* U2Ir4Re3Sb [P-4m2]: ML-DFT (r2SCAN) imaginary part of the interband dielectric function at 1.5 eV 32.9